The (0001) surface plane of Y2AuC (P6_3/mmc, No. 194) was studied in ML-RPBE, where its RPBE adsorption energy of O equals -2.65 eV.

AlAs/In0.1875Ga0.8125As0.5625P0.4375 on GaAs(001) was studied in ML-HSE06 + SOC (remark: this method failed a lab check), where its Ec(second layer) - Ec(first layer) equals -0.04 eV.

a-Ti0.79Ba0.21Ox was studied in ML-r2SCAN with HSE06's shift (remark: a learned potential made the glass; this method failed a lab check), where its estimated optical gap E_opt from Tauc extrapolation equals 4.23 eV.

a-Ti0.57Zr0.28W0.15Ox was studied in ML-r2SCAN (remark: a learned potential made the glass), where its static dielectric constant equals 24.4.

Within ML-r2SCAN+rVV10, C10H10Cl2CdN2 (Pnnm, No. 58) is found to have a hole effective mass of 3.3 m_0.

Within ML-r2SCAN+rVV10, K2TcBr5F (I4mm, No. 107) is found to have a hole effective mass of 1.91 m_0.

Within ML-r2SCAN+rVV10, amorphous Bi56Si44 oxynitride with 88% N (remark: a learned potential made the glass) is found to have a gravimetric density of 6.50 g/cm3.

Within ML-r2SCAN, quasi-harmonic to first order, Mn4Ru3Si (P4/mmm, No. 123) is found to have a r²SCAN orientation-averaged coefficient of linear thermal expansion at 300 K of 10.0 ×10⁻⁶ K⁻¹.

Within ML-r2SCAN, the (010) surface plane of Li10Mg3Zn7Sb10 (Pmn2_1, No. 31) is found to have an ionization potential (IP) of 3.87 eV.

Boron substituting for silicon (BSi) in Si2Se3S (Cm, No. 8) was studied in ML-r2SCAN+rVV10 with HSE06 band edges (remark: further charges may be stable), where its trap level Et − Ev (0/-) equals 1.08 eV.

Within ML-r2SCAN+rVV10, the (10-1) surface plane of vanadium(IV) selenide (C2/c, No. 15) (from the bulk band edges) is found to have an ionization potential (IP) of 5.55 eV.

Within ML-r2SCAN, Mg2OTe (I-42d, No. 122) is found to have a static relative permittivity of 9.4.

CuAu(101) on BeAl2O4(101) (olivine structure) was studied in ML-r2SCAN+rVV10 (remark: this method failed a lab check), where its work of interfacial separation per unit area equals 0.99 J m-2.

Ag2HgSnSeS3 (P222, No. 16) was studied in ML-r2SCAN, where its ε∞ (r2SCAN) equals 8.6.

Within ML-r2SCAN, Sr3CuIrO6 (C2/c, No. 15) is found to have an average electron effective mass of 9.6 m_0.

an Ir2P contact to β-Ga2O3 (-201) was studied in ML-r2SCAN with HSE06 band edges (remark: this method failed a lab check), where its barrier height ΦBn equals 0.54 eV.